Within ML-HSE06 hybrid DFT, SnInRaH (P3m1) is found to have an estimated electronic band gap of 0.67 eV.
a film of MgSe(100) [Fm-3m] on AlP(110) [F-43m] was studied in ML-r2SCAN+rVV10 (remark: this method failed a lab check), where its work of separation equals 0.74 J m⁻².
ZnCa$_{3}$O$_{4}$(100) (Pmn2$_{1}$) (from the bulk band edges) was studied in ML-r2SCAN meta-GGA, where its VBM depth below vacuum equals 4.23 eV.
Within ML-HSE06 hybrid DFT, a radium-on-chromium antisite defect in Cr$_{2}$Ra$_{3}$Se$_{6}$ (R-3c) (remark: further charges may be stable) is found to have a (+1/0) defect level above the top of the valence band of 0.22 eV.